Rough figures, taken from calculations and perturbed at random

With approximate HSE06, we obtain for the Hf_Al–V_Al pair in alpha-aluminium oxide in R-3c, #167 a (0/-) charge transition level below the CBM of 6.71 eV. Calculations on O on C's site next to Si on C's site in 4H-SiC in P63mc with approximate HSE06 yield an association energy for (O_C-Si_C)^{0} from O_C^{0} + Si_C^{0} (positive if bound) of 1.33 eV. Calculations on V_Ga-mediated Zr_Ga diffusion in zinc-blende gallium(III) arsenide in F-43m, #216 (-2 charge state) with approximate r²SCAN yield an energy barrier for three-dimensional migration of 1.99 eV. With approximate HSE06, we obtain for the Al_Hf–N_O pair in hafnium dioxide in Pca2_1, #29 an association energy for (Al_Hf-N_O)^{2-} from Al_Hf^{-} + N_O^{-} (positive if bound) of -0.32 eV. With approximate HSE06, we obtain for interstitial Sb (Sb_i) diffusion in tetragonal stannous oxide in P4/nmm, #129 (+1 charge state) an Em in the (0 0 1) plane of 0.59 eV. Calculations on the Bi_Si–Ga_Si pair in diamond cubic elemental silicon in Fd-3m, #227 with approximate HSE06 yield an association energy for p-type limit, EF = Ev (positive if bound) of 0.57 eV. With approximate HSE06, we obtain for B on Si's site next to Hf on Si's site in α-quartz SiO2 in P3221 an association energy for n-type limit, EF = Ec (positive if bound) of 0.39 eV. Calculations on B on Si's site next to interstitial O in beta-Si3N4 in P63/m with approximate HSE06 (remark: the host may rearrange around B_Si–O_i(-3); B_Si–O_i can rearrange into a lower defect; the host may rearrange around O_i(-2)) yield an association energy for n-type limit, EF = Ec (positive if bound) of -1.1 eV. Calculations on the Al_Ga–Hf_Ga pair in β-gallia with approximate HSE06 yield an association energy for EF = Ev + Eg/2 (positive if bound) of 0.1 eV. Calculations on the Ge_Y–Si_Y pair in cubic yttrium(III) oxide with approximate HSE06 yield a (0/2-) charge transition level above the VBM of 5.13 eV. With approximate HSE06, we obtain for the V_Ge–O_i pair in alpha-germanium an association energy for (V_Ge-O_i)^{0} from V_Ge^{0} + O_i^{0} (positive if bound) of 1.38 eV. Calculations on interstitial Mn (Mn_i) diffusion in bixbyite indium sesquioxide in Ia-3, #206 (+2 charge state, unpaired electrons: 5) with approximate r²SCAN yield an energy barrier for three-dimensional migration of 0.9 eV.